Surrogate-model predictions

formula, symmetry, case, theory, remark, result
HfO2, Pca21, Lu on Hf's site next to interstitial F, estimated HSE06, -, "binding energy Eb (Lu_Hf′ + Fᵢ× -> (Lu_Hf–Fᵢ)′, energy cost of separating the pair) 0.32 eV"
silicon carbide, #216, "calcium diffusing interstitially, 3C, 2+ charge state", estimated r2SCAN, -, migration barrier 2.24 eV
Al2O3, R-3c, "Na migration by the vacancy mechanism, corundum, on Al's site, paired with a vacancy of Al, charge -5", ML-estimated HSE06, -, migration barrier 2.42 eV
beta-gallium oxide, #12, complex of a substitutional phosphorus impurity at the gallium site and a substitutional nitrogen impurity at the oxygen site, ML-HSE06, shallow levels aren't counted, E(6+/3+) - E_VBM 0.66 eV